{"formula": "Ag2Al2TeO3", "sg": "I-43m", "xc": "ML-r²SCAN+rVV10", "estimated least direct gap slope with log volume [eV]": -2.46}
{"formula": "B2CoIn4O10", "sg": "P21/c, No. 14", "xc": "ML-r²SCAN+U", "estimated least direct gap slope with log volume [eV]": -1.74}